# Neural-network predictions for known or invented materials

According to ML-r2SCAN, BiHgO2Cl in Pnma (T = 300 K) has an isotopically pure lattice thermal conductivity of 1.33 W/(m K).